Please note that all values here are machine-learned estimates of the indicated method's results, not actual calculations or measurements. Some random noise has been added.

The predicted binding energy (cost of moving the two defects far apart, all species neutral) for a complex of Fe substituting for Si and the Hf_Si substitutional defect at nearest-neighbour separation in Si (Fd-3m), using ML-estimated HSE06, is 1.71 eV.
System: silicon containing one Cr atom in an interstitial position attached to a cluster of four Be substituted next to a vacancy (remark: all defects neutral); functional: ML-estimated HSE06; interstitial trapping energy: about 2.6 eV.
The ML-estimated HSE06 number for the neutral-state binding energy of silicon containing substitutional N and a single Cu interstitial as nearest neighbours is 1.6 eV.
For a system consisting of the W-on-Ge substitution paired with O occupying one Ge site at nearest-neighbour distance in SiGe, ordered as zinc blende (the real alloy is random), the ML-estimated HSE06 pairing energy (isolated neutral defects minus neutral pair, positive if bound) is 0.9 eV.
